Calculated results with some random noise added

{"compound": "monoclinic HfO2", "system": "one Sr atom in place of a host Hf atom immediately neighbouring Lu occupying one Hf site", "method": "approximate HSE06", "remark": "the host may rearrange around Lu_Hf–Sr_Hf(+2); the host may rearrange around Lu_Hf–Sr_Hf(0)", "+2/0 level relative to the VBM [eV]": -0.33}